| Formula | Symmetry | Functional | Result |
|---|---|---|---|
| hexagonal Y$_{3}$RhCa$_{3}$Ge$_{2}$ | P$\bar{6}$2m | ML-DFT-r2SCAN | plasma frequency 1.80 eV |
| AgCuPSe4 | I-4 | ML-DFT-r2SCAN | plasma energy in r2SCAN 1.84 eV |
| Ti9CuC6Sb2 | C2/m | ML-DFT-r2SCAN | plasma frequency 2.70 eV |
| rhombohedral Ga$_{4}$ZnPt$_{2}$ | R$\bar{3}$m | ML-DFT-r2SCAN | plasma frequency 6.78 eV |
| VCr2Si | Ama2 | ML-DFT-r2SCAN | plasma frequency 3.60 eV |
| tetragonal Pd$_{3}$RhBa$_{2}$As$_{4}$ | P$\bar{4}$m2 | ML-DFT-r2SCAN | plasma frequency 3.75 eV |
| tetragonal AgCoGd$_{3}$ | I$\bar{4}$ | ML-DFT-r2SCAN | plasma frequency 1.99 eV |
| orthorhombic Pt$_{12}$PdCo$_{3}$ | Cmcm | ML-DFT-r2SCAN | plasma frequency 4.83 eV |
| Mg2AuZn2 | C2/c | ML-DFT-r2SCAN | plasma frequency 6.20 eV |
| monoclinic Ir$_{2}$Ho$_{5}$ | C2/c | ML-DFT-r2SCAN | plasma frequency 1.97 eV |
| monoclinic Sc$_{6}$SiSb$_{2}$Po$_{3}$ | C2/m | ML-DFT-r2SCAN | plasma frequency 2.91 eV |
| orthorhombic WTi | Cmmm | ML-DFT-r2SCAN | plasma frequency 6.06 eV |
| tetragonal Au$_{5}$Mg$_{3}$Sr$_{14}$ | P4mm | ML-DFT-r2SCAN | plasma frequency 2.18 eV |
| Ga₂CuEr | Cmcm | ML-DFT-r2SCAN | plasma frequency 4.57 eV |
| triclinic AuRu$_{7}$Mo$_{7}$Ga$_{3}$Nb$_{40}$ | P$\bar{1}$ | ML-r2SCAN, from the Fermi surface | mean plasma frequency 3.15 eV |
| Co₂TcB | Cmcm | ML-DFT-r2SCAN | plasma frequency 3.12 eV |
| tetragonal Pd$_{3}$Sn$_{9}$NiSr$_{2}$ | I4mm | ML-r2SCAN, from the Fermi surface | mean plasma frequency 3.94 eV |
| hexagonal ZnBeLa | P$\bar{6}$2m | ML-DFT-r2SCAN | plasma frequency 3.30 eV |
| Ba2NiIrSi2 | P-4m2 | ML-r2SCAN+rVV10, from the Fermi surface | mean plasma frequency 2.78 eV |
| monoclinic Mn$_{6}$LaAs$_{3}$P | Cc | ML-DFT-r2SCAN | plasma frequency 1.29 eV |
| U3RuNi2 | P-3m1 | ML-DFT-r2SCAN | plasma frequency 2.61 eV |
| tetragonal Zn$_{4}$AlSc$_{5}$Hf | I4/mmm | ML-DFT-r2SCAN | plasma frequency 2.80 eV |
| tetragonal ZnPt$_{4}$Hf$_{5}$ | P4/mmm | ML-DFT-r2SCAN | plasma frequency 4.97 eV |
| Ti2Cu2Ni2Te3O18 | Cmmm | ML-r2SCAN+U | plasma frequency 0.70 eV |